Estimates from a network trained on simulations for real and hypothetical materials (not first-principles results):

crystal	space group	system	theory	antisite pair formation energy (nearby sites) [eV]
Hf3NbF6	P21/c	Hf and Nb on each other's sites, charge: 0	ML-r²SCAN+U	0.8
intermetallic FeSn2	Pnnm	iron–tin anti-site defect pair, charge: 0	ML-r²SCAN	2.6
copper indium hafnium selenide (CuInHf4Se8)	F-43m	copper–indium anti-site defect pair, charge: 0	ML-r²SCAN	0.4
CrBi4S8	P63/mmc	Cr and Bi on each other's sites, charge: 0	ML-r²SCAN	1.0
vanadium iron germanide (VFeGe2)	Cmcm	germanium–vanadium anti-site defect pair, charge: 0	ML-r²SCAN	2.2
C6O10N10F2	P2_1/c	fluorine–oxygen anti-site defect pair, charge: 0	ML-r²SCAN+rVV10	0.3
IrFe	Pnma	Ir and Fe on each other's sites, charge: 0	ML-r²SCAN	0.4
lutetium yttrium telluride (Lu6Y4Te15)	C2/m	yttrium–tellurium anti-site defect pair, charge: 0	ML-r²SCAN+rVV10	6.4
intermetallic Pt3W2	P6_3/mmc	tungsten–platinum anti-site defect pair, charge: 0	ML-r²SCAN	1.3
PrHoZr6F30	R3m	F and Pr on each other's sites, charge: 0	ML-r²SCAN	7.0
Pd5Bi3Ga10Mg12Y6	Cmmm	gallium–magnesium anti-site defect pair, charge: 0	ML-r²SCAN	0.5
intermetallic MgRh3	Pm-3m	rhodium–magnesium anti-site defect pair, charge: 0	ML-r²SCAN	0.8
intermetallic YFe2Mg2	I4/mmm	iron–magnesium anti-site defect pair, charge: 0	ML-r²SCAN	0.9
scandium molybdenum oxide (Sc2Mo3O12)	Pbcn	scandium–molybdenum anti-site defect pair, charge: 0	ML-r²SCAN	5.1
BaScBO3F2	P-62c	scandium–boron anti-site defect pair, charge: 0	ML-r²SCAN	3.2
Ba3As2S8	R-3m	As and Ba on each other's sites, charge: 0	ML-r²SCAN	3.5